Machine-learning estimates for known or invented materials (not simulated directly).

Within ML-r2SCAN meta-GGA, CaO₁₂S₃Sn (space group #146) is found to have a net magnetization of 0.000 μB per atom.